# Surrogate-model predictions for materials that may not exist (not calculations)

V6IrSb (space group Pm-3) by ML-r²SCAN → Poisson ratio 0.291
SrCoP (space group P4/nmm) by ML-r²SCAN+rVV10 → Poisson ratio 0.239